# Predictions of a model fitted to DFT for real and hypothetical materials

[ML-r²SCAN] K2Mg2FeH8 in Pbam: gap slope with pressure = 48 meV/GPa
[ML-r²SCAN+rVV10] FrDySiS4 in Cmme: elastic constant (C44) = 9.8 GPa